Estimated by a model fitted to DFT

ML-HSE06 gives a complex of a Mo_Sr substitution and a H_i interstitial in tetragonal SrTiO3 (space group I4/mcm) (remark: shallow levels aren't counted) a transition level below conduction band (+3/+2) of 0.94 eV. ML-estimated HSE06 predicts that the Sc_Hf-Cr_i pair in HfO2 (space group Pca21) (remark: shallow levels aren't counted) has a transition level below conduction band (0/-1) of 2 eV. ML-estimated HSE06 predicts that Ti on Al's site next to interstitial Mn in alpha-Al2O3 (space group R-3c) (remark: shallow levels aren't counted) has an energy of the +4/+3 transition below the conduction band bottom of 6.86 eV. ML-HSE06 predicts that a beryllium atom at an interstitial site beside the silicon vacancy in zinc-blende SiGe (an ordered alloy) (remark: shallow levels aren't counted) has an energy of the 0/-1 transition below the conduction band bottom of 0.68 eV. estimated HSE06 predicts that Ge occupying one Zn site next to one Li atom in place of a host Zn atom in cubic ZnTe (remark: shallow levels aren't counted) has a E_C − ε(+1/-1) of 1.09 eV. ML-HSE06 predicts that interstitial nitrogen beside tungsten on the gallium site in wurtzite GaN (remark: shallow levels aren't counted) has a depth of the +2/+1 level below the CBM of 1.64 eV. surrogate HSE06 gives S occupying one O site next to the Nb-on-Si substitution in α-quartz SiO2 (remark: shallow levels aren't counted) a CBM-referenced depth of ε(+3/+2) of 7.44 eV. estimated HSE06 predicts that a complex of Mn at a Ti site and a Cr atom at an interstitial site in rutile TiO2 (remark: shallow levels aren't counted) has a +3/+2 transition level relative to the CBM (downward) of 1.86 eV. ML-predicted HSE06 predicts that Ba substituting for Hf and C at a site normally held by O side by side in HfZrO4 (space group Pc) (an ordered alloy) (remark: shallow levels aren't counted) has a charge transition level (0/-2) below the conduction band minimum of 2.11 eV. ML-estimated HSE06 predicts that substitutional molybdenum on the tungsten sublattice paired with interstitial chromium in 2H-WSe2 (remark: shallow levels aren't counted) has a +1/0 transition level relative to the CBM (downward) of 0.15 eV. estimated HSE06 gives a complex of Si at a Mo site and Sr on the Mo site in 2H-MoS2 (space group P63/mmc) (remark: shallow levels aren't counted) a -2/-3 level below the conduction band minimum of 0.02 eV. ML-estimated HSE06 gives the nearest-neighbour pair of substitutional Fe on the C site and one Al atom in place of a host Si atom in 4H-SiC (remark: shallow levels aren't counted) a CBM-referenced depth of ε(+1/0) of 1.78 eV.